Surrogate-model predictions

| crystal | symmetry | system | theory | remark | result |
|---|---|---|---|---|---|
| m-HfO₂ | - | La–P defect pair (La(Hf)–P(O)) | ML-predicted HSE06 hybrid DFT | shallow levels aren't counted | transition level ε(6+/4+) measured from the VBM 1.28 eV |
| hexagonal La2O3 | P-3m1 | Hf on La's site next to interstitial Be | estimated HSE06 hybrid DFT | shallow levels aren't counted | transition level ε(3+/+) measured from the VBM 3.91 eV |
| sapphire (Al₂O₃) | - | B–Ni defect pair (B(Al)–Niᵢ) | estimated HSE06 hybrid DFT | shallow levels aren't counted | transition level ε(3+/2+) measured from the VBM 0.68 eV |
| wurtzite GaN | P63mc | interstitial Fe next to interstitial Ga | surrogate HSE06 hybrid DFT | shallow levels aren't counted | transition level ε(+/0) measured from the VBM 3.07 eV |
| monoclinic HfZrO₄ | Pc, monoclinic | Cu–S defect pair (Cu(Hf)–S(O)), compositionally ordered alloy | ML-estimated HSE06 hybrid DFT | shallow levels aren't counted | transition level ε(−/2−) measured from the VBM 2.93 eV |
| monoclinic ZrO2 | P21/c | N on O's site next to interstitial K | surrogate HSE06 hybrid DFT | shallow levels aren't counted | transition level ε(5+/3+) measured from the VBM 1.44 eV |
| 3C-SiC | F-43m | B on C's site next to Be on C's site | ML-estimated HSE06 hybrid DFT | shallow levels aren't counted | transition level ε(−/2−) measured from the VBM 1.65 eV |
| monoclinic Ga₂O₃ | - | Ba–vacancy defect pair (Ba(Ga)–V(Ga)) | ML-HSE06 hybrid DFT | shallow levels aren't counted | transition level ε(2−/3−) measured from the VBM 2.73 eV |